YbS2 (P4/nmm) by ML-HSE06 -> estimated energy gap 0.0 eV